A: SrSnBiO₃F has an ML-estimated thermal conductivity of 3.13 W/(m K).
A: Tb₅Ni₂P has an ML-estimated lattice thermal conductivity of 1.51 W/(m K).
A: Ba3Al2O5S has an ML-estimated band gap of 3.4 eV.
A: CsSn0.11Ge0.89Br3 has an ML-estimated band gap of 2.9 eV.
A: As₀.₉₄Pb₀.₀₆ has an ML-estimated highest phonon frequency of 270 cm⁻¹.
A: La₁.₈Y₀.₂O₃ has an ML-estimated refractive index of 2.0.
A: Rh2SiSe5 has an ML-estimated band gap of 0.62 eV.
A: HPI₆ has an ML-estimated energy of formation of 0.06 eV/atom.
A: Mn₃In₀.₉₅Pb₀.₀₅C has an ML-estimated volume per atom of 12.9 Å³.
A: Te₀.₃₂Se₀.₆₈ has an ML-estimated thermal conductivity of 1.33 W/(m K).
A: NaPrP₂O₆ has an ML-estimated band gap of 6.3 eV.
A: Ca₀.₈Sr₀.₂Mn₂O₃ has an ML-estimated band gap of 3.6 eV.
A: NaTlF₄ has an ML-estimated energy of formation of -2.35 eV/atom.
A: SrC₃H₄N₃BrO₃ has an ML-estimated volume per atom of 13.4 Å³.
A: Ba2AlSbO6 has an ML-estimated band gap of 4.4 eV.
A: GaYbSe₃ has an ML-estimated lattice thermal conductivity of 0.51 W/(m K).